# Surrogate-model predictions

When the In<sub>x</sub>Ga<sub>1−x</sub>As (x = 0.5625)/AlAs heterojunction on a (110) GaAs substrate is calculated with ML-HSE06 with spin–orbit coupling (remark: this method failed a lab check), the electron barrier from In<sub>0.5625</sub>Ga<sub>0.4375</sub>As into AlAs is 0.44 eV.